Estimates, from a fitted model

Columns: ML-estimated Debye temperature [K]; ML-estimated bulk modulus [GPa]; ML-estimated volume per atom V₀ [Å³ per atom]; ML-estimated heat conductivity [W m⁻¹ K⁻¹]; ML-estimated formation enthalpy [eV/atom]
Rb8SiS6 | 167 19.6 32.5 0.66 -1.33
MoP3.92As0.08 | 580 149 15.60 12.9 -0.38
Li0.97Zr0.03 | 298 12.9 21.8 53 0.01
CrPdSe | 205 91 16.87 2.00 -0.49
Ce3P4Pt3 | 266 117 19.59 2.51 -1.38
Li0.88Ta3N3.47O0.53 | 378 263 10.63 15.0 -1.39
LaLu2Si2 | 279 73 24.1 5.8 -0.81
Sm2Ga9B36C | 704 159 9.51 13.5 -0.16